Estimates for ideal, clean interfaces

With ML-predicted r²SCAN+rVV10, we obtain for tetragonal Ta2Ni(211) on body-centered cubic W(111) a work of separation of 5.56 J/m².
Calculations on cubic Ca(111) on body-centered cubic Nb(110) with ML-predicted r²SCAN+rVV10 yield a work of separation of 1.98 J/m².